# Values estimated by a neural network for materials that may not exist (not simulated directly)

## InPdBa₃ [C2/m]
ML-r2SCAN results
elastic constant (C33): 29 GPa

## Sr₁₀P₄Br₁₅ [P1̄]
ML-r²SCAN+rVV10 results
elastic constant (C33): 42 GPa